{"compound": "Sr3Mg3Si2SnS12", "space_group": "Pmc21", "method": "ML-r2SCAN", "shear modulus [GPa]": 25}
{"compound": "Ca2Y2O5", "space_group": "P63mc", "method": "ML-r2SCAN+rVV10", "shear modulus [GPa]": 51}
{"compound": "ZrMg3Sc4", "space_group": "P4/mmm", "method": "ML-r2SCAN+rVV10", "shear modulus [GPa]": 31}
{"compound": "AgNb3Se6", "space_group": "P63/mcm", "method": "ML-r2SCAN", "shear modulus [GPa]": 24}
{"compound": "Nb3AsTe3", "space_group": "P63/m", "method": "ML-PBEsol", "shear modulus [GPa]": 50}
{"compound": "Co8Zr3Y", "space_group": "R3m", "method": "ML-r2SCAN", "shear modulus [GPa]": 61}
{"compound": "SrScAu", "space_group": "P6/mmm", "method": "ML-r2SCAN+rVV10", "shear modulus [GPa]": 15}
{"compound": "C10Cl16Br6In2P2", "space_group": "Pm", "method": "ML-r2SCAN+rVV10", "shear modulus [GPa]": 4.4}
{"compound": "Tm3Ni13B2", "space_group": "P6/mmm", "method": "ML-r2SCAN", "shear modulus [GPa]": 84}
{"compound": "BaSr3", "space_group": "P2/m", "method": "ML-r2SCAN", "shear modulus [GPa]": 6}
{"compound": "Ba4InI3", "space_group": "Pm-3m", "method": "ML-r2SCAN+rVV10", "shear modulus [GPa]": 12}
{"compound": "PbHg2Al10B16", "space_group": "P3m1", "method": "ML-r2SCAN", "shear modulus [GPa]": 66}
{"compound": "SrCu6Si3Bi12C3", "space_group": "P4/mmm", "method": "ML-r2SCAN", "shear modulus [GPa]": 23}
{"compound": "IrSr", "space_group": "P63/mmc", "method": "ML-r2SCAN", "shear modulus [GPa]": 26}
{"compound": "MnSr3", "space_group": "Pnma", "method": "ML-r2SCAN", "shear modulus [GPa]": 8}
{"compound": "Ga4Zr12SeN4O", "space_group": "C2/m", "method": "ML-r2SCAN", "shear modulus [GPa]": 88}
{"compound": "Mn2ZnS4", "space_group": "Fd-3m", "method": "ML-r2SCAN", "shear modulus [GPa]": 27}
{"compound": "Sc4TiMn2Ni", "space_group": "P-6m2", "method": "ML-r2SCAN", "shear modulus [GPa]": 33}
{"compound": "Sr(HS2)(SH)", "space_group": "P21", "method": "ML-r2SCAN+rVV10", "shear modulus [GPa]": 12}
{"compound": "Zn2GaMg6", "space_group": "P-62m", "method": "ML-r2SCAN+rVV10", "shear modulus [GPa]": 26}
{"compound": "Sc2GaSi2", "space_group": "P4/mbm", "method": "ML-r2SCAN", "shear modulus [GPa]": 63}
{"compound": "AlNi14V", "space_group": "Cmmm", "method": "ML-r2SCAN", "shear modulus [GPa]": 99}
{"compound": "MgAs2", "space_group": "P21/c", "method": "ML-r2SCAN", "shear modulus [GPa]": 20}
{"compound": "SnGa4Zn2Al5", "space_group": "Pmm2", "method": "ML-r2SCAN", "shear modulus [GPa]": 18}